Surrogate-model predictions:

Ag(001) in contact with rock salt-type NbN(110) by ML-r²SCAN+rVV10 (remark: this method failed a lab check) → work of separation 2.1 J/m²
tetragonal TaXe8I7F56 (I4, No. 79), (130) face by ML-r²SCAN+rVV10 → ionization potential 8.8 eV
film of Zn2SiO4(11-20) on Ho2O2Se(0001) by ML-r²SCAN+rVV10 with HSE06 band edges (remark: 4f levels left out) → valence offset (film less substrate) -2.8 eV
single-layer GaS/Pt(100) by ML-r²SCAN+rVV10 with HSE06 band edges (remark: this method failed a lab check) → electron barrier 1.1 eV